{"formula": "Y-Fe-Sn compound Y₆Fe₁₃Sn", "sg": "I4/mcm", "xc": "ML-r²SCAN", "bulk modulus [GPa]": 89}
{"formula": "Zn2Fe2SiGeO8", "sg": "R3m", "xc": "ML-r²SCAN", "bulk modulus [GPa]": 171}
{"formula": "Ti8P2Ta3N3", "sg": "P-3m1", "xc": "ML-r²SCAN", "bulk modulus [GPa]": 203}
{"formula": "Sr-Au compound Sr₇Au₅", "sg": "C2/m", "xc": "ML-r²SCAN", "bulk modulus [GPa]": 29.8}
{"formula": "Y2TiSn7S19", "sg": "P21", "xc": "ML-r2SCAN+D4", "bulk modulus [GPa]": 33.9}
{"formula": "Na4Li4Zn4TeSe7", "sg": "I4mm", "xc": "ML-r²SCAN", "bulk modulus [GPa]": 34.2}
{"formula": "HfVHg₂Ge₂O₈", "sg": "Imma", "xc": "ML-r2SCAN+U+rVV10", "bulk modulus [GPa]": 157}
{"formula": "Ba6Bi2SbAs", "sg": "P21/c", "xc": "ML-r2SCAN+rVV10", "bulk modulus [GPa]": 24.3}
{"formula": "barium tungsten oxide Ba₇W₅O₂₁", "sg": "P3̄m1", "xc": "ML-r²SCAN", "bulk modulus [GPa]": 113}
{"formula": "ordered Ba₀.₅Sr₁.₅Sn", "sg": "Pmc2₁", "xc": "ML-r²SCAN", "bulk modulus [GPa]": 26.0}
{"formula": "sodium zinc orthosilicate (Na₂ZnSiO₄)", "sg": "Pna2₁", "xc": "ML-r²SCAN", "bulk modulus [GPa]": 77}
{"formula": "neodymium zirconium chromium boride NdZrCrB₆", "sg": "Pbam", "xc": "ML-r²SCAN", "bulk modulus [GPa]": 206}
{"formula": "CdInSi4Ag4P13", "sg": "P1", "xc": "ML-r²SCAN", "bulk modulus [GPa]": 76}
{"formula": "gadolinium metaborate (GdB₃O₆)", "sg": "R3̄c", "xc": "ML-r²SCAN", "bulk modulus [GPa]": 90}
{"formula": "gallium sulfide Ga₂S₅", "sg": "C2/m", "xc": "ML-r²SCAN", "bulk modulus [GPa]": 17.1}
{"formula": "Ca-Ag-Pd compound Ca₈AgPd₂", "sg": "C2/m", "xc": "ML-r²SCAN", "bulk modulus [GPa]": 26.8}